# Output of a DFT surrogate for possibly hypothetical materials (not calculations)

crystal, symmetry, theory, result
Al1 Cs1 La8 O40 Ta8 Ti3, "P-1, triclinic", ML-r2SCAN meta-GGA, electronic permittivity 3.94
Bi1 Nb1 O8 Se2, "Aem2, orthorhombic", ML-r2SCAN meta-GGA, electronic permittivity by r2SCAN 4.70
F3 O1 V1, "R3m, rhombohedral", ML-r²SCAN and r²SCAN+rVV10, electronic permittivity 2.74
F9 Rb3 Sc2, "P63/mmc, hexagonal", ML-HSE06 hybrid DFT, electronic permittivity 2.05
Sr14Nb6O29, P1, ML-r2SCAN meta-GGA, electronic permittivity 3.80
Ag3 Se3 Y1, "R-3, rhombohedral", ML-r2SCAN meta-GGA, electronic permittivity 8.4
H1 K2 O3 P1, "P21/c, monoclinic", ML-r2SCAN meta-GGA, electronic permittivity 2.32
Al7 F1 O16 Sr6, "I-42d, tetragonal", ML-r²SCAN and HSE06, electronic permittivity 2.60
Cd1 Mn1 S2, "Pmn21, orthorhombic", ML-HSE06 hybrid DFT, electronic permittivity 5.12
C8H8FNO2, "Imma, orthorhombic", ML-HSE06 hybrid DFT, electronic permittivity 2.66
Fr1 Mn1 O4, "P31m, trigonal", ML-HSE06 hybrid DFT, electronic permittivity 2.75
Cr4 Nb1 O14 W2, "P42nm, tetragonal", ML-r²SCAN+U and HSE06, electronic permittivity 5.88
Li1 Ni2 O8 Si2 Ti1, "Pc, monoclinic", ML-HSE06 hybrid DFT, electronic permittivity 3.49
Mg1 Mn1 O4 Sc1, "R-3m, rhombohedral", ML-r²SCAN+U and HSE06, electronic permittivity 3.98
Al1 Cs1 O8 Si3, "P-1, triclinic", ML-r2SCAN meta-GGA, electronic permittivity 2.35
Cr2 K1 O6 Ta1, "Pmn21, orthorhombic", ML-HSE06 hybrid DFT, electronic permittivity 4.59
Cd4In4Po5Se5, Pmma, ML-HSE06 hybrid DFT, electronic permittivity 8.8
In2 S1 Se3 Zn1, "P1, triclinic", ML-HSE06 hybrid DFT, electronic permittivity 6.20
LiMgInTeO6, R3, ML-HSE06 hybrid DFT, electronic permittivity 3.49
Lu3 O7 Sb1, "Cmcm, orthorhombic", ML-r2SCAN meta-GGA, electronic permittivity 4.02
Br6 Sr1 Zn2, "I4/mmm, tetragonal", ML-r2SCAN meta-GGA, electronic permittivity 3.34
C19H20O4, "P1, triclinic", ML-r2SCAN meta-GGA, electronic permittivity by r2SCAN 2.72
Cd15Hg5Te12Se8, P-4, ML-HSE06 hybrid DFT, electronic permittivity 7.81
Cs4 O4 Ti1, "P-1, triclinic", ML-r2SCAN meta-GGA, electronic permittivity 3.14